Estimates from a network trained on simulations for known or invented materials.

When the (10-1) surface of IrScF6 (space group P-1) (from the bulk band edges) is calculated with ML-HSE06, the ionisation energy is 7.52 eV.
We ran ML-r²SCAN on the (0001) surface of Na4CaCd2Ag2F12 (space group R-3m) (from the bulk band edges) and found that its ionisation energy is 5.42 eV.